Estimated by a model fitted to DFT

compound, functional, remark, result
film of tetragonal V8N (100) on pyrite-type PdAs2 (100), estimated r²SCAN+rVV10, -, ideal work of separation (W_sep) 3.65 J/m2
film of SiO2 (001) (I-42d) on rhombohedral BaSiF6 (10-10), estimated r²SCAN+rVV10, -, ideal work of separation (W_sep) 1.35 J/m2
film of orthorhombic PtSi (011) on hexagonal Pd2Ge (10-10), estimated r²SCAN+rVV10, -, ideal work of separation (W_sep) 2.75 J/m2
calcium hexaboride-type YB6 (111) covered by TiN (001), estimated r²SCAN+rVV10, "this method has passed no lab check, and failed one on pairs that react", separation work 1.28 J/m2
rock salt-type KCl (110) covered by Al (001), estimated r²SCAN+rVV10, this method failed a lab check: a work of adhesion's change between two substrates, separation work 0.33 J/m2
Sr(001) on MoB2(01−12) (rhombohedral MoB2 structure), estimated r²SCAN+rVV10, "this method has passed no lab check, and failed one on pairs that react", separation work 2.05 J/m2
film of cubic ThN (110) on orthorhombic YF3 (010), estimated r²SCAN+rVV10, this method failed a lab check: work of separation, ideal work of separation (W_sep) 0.85 J/m2
film of orthorhombic V3B4 (112) on bcc W (110), estimated r²SCAN+rVV10, -, ideal work of separation (W_sep) 5.76 J/m2
Pm-3m Sr3SnO(100) on R-3c TeO3(01-12), estimated r²SCAN+rVV10, this method failed a lab check: work of separation, ideal work of separation (W_sep) 5.23 J/m2
film of hexagonal ScAl3C3 (0001) on hexagonal MoSe2 (0001), estimated r²SCAN+rVV10, -, ideal work of separation (W_sep) 1.25 J/m2
rock salt-type NbC (001) covered by TiAl (101), estimated r²SCAN+rVV10, "this method has passed no lab check, and failed one on pairs that react", separation work 2.8 J/m2
film of cubic Ge (110) on rhombohedral KYS2 (10-14), estimated r²SCAN+rVV10, -, ideal work of separation (W_sep) 0.62 J/m2
film of cubic CdSe (100) on orthorhombic Zn2SnO4 (001) [spinel (100)], estimated r²SCAN+rVV10, -, ideal work of separation (W_sep) 1.17 J/m2
film of tetragonal MnIr (110) on rhombohedral CdCN2 (01-12), estimated r²SCAN+rVV10, this method failed a lab check: work of separation, ideal work of separation (W_sep) 1.51 J/m2
film of rhombohedral Sb2Te3 (0001) on palmierite-type Ba3V2O8 (0001), estimated r²SCAN+rVV10, -, ideal work of separation (W_sep) 0.26 J/m2
film of cubic ScPt3 (110) on rhombohedral KHoS2 (0001), estimated r²SCAN+rVV10, this method failed a lab check: work of separation, ideal work of separation (W_sep) 0.5 J/m2
P6/mmm TaB2(10-11) on R-3m Y2C(0001), estimated r²SCAN+rVV10, -, ideal work of separation (W_sep) 2.79 J/m2
film of tetragonal Ba2Nb5O9 (001) on bcc Na (110), estimated r²SCAN+rVV10, -, ideal work of separation (W_sep) 1.14 J/m2
film of fcc Co (111) on trigonal Ti2O (0001), estimated r²SCAN+rVV10, -, ideal work of separation (W_sep) 5.47 J/m2
film of trigonal Ni2In3 (01-11) on orthorhombic AuSn4 (110), estimated r²SCAN+rVV10, -, ideal work of separation (W_sep) 1.52 J/m2
P-421c Pd4S(001) on Fm-3m NbN(100), estimated r²SCAN+rVV10, -, ideal work of separation (W_sep) 2.41 J/m2
film of SiO2 (001) (P41212) on orthorhombic GeSe (001), estimated r²SCAN+rVV10, -, ideal work of separation (W_sep) 1 J/m2
Pm-3n Cr3Si(111) on P-3m1 MgI2(0001), estimated r²SCAN+rVV10, this method failed a lab check: work of separation, ideal work of separation (W_sep) 0.45 J/m2
P63/mmc Tm(0001) on Pm-3m Ti3AlC(110), estimated r²SCAN+rVV10, -, ideal work of separation (W_sep) 3.5 J/m2